| compound | space group | system | functional | E<sub>vac</sub> − E<sub>VBM</sub> [eV] |
|---|---|---|---|---|
| Cu2MnGeS4 | Pmn21 | (120) surface, from the bulk band edges | ML-r2SCAN meta-GGA | 5.18 |
| NaBr·H<sub>2</sub>O(212) | Pmma, No. 51 | from the bulk band edges | ML-HSE06 hybrid DFT | 7.26 |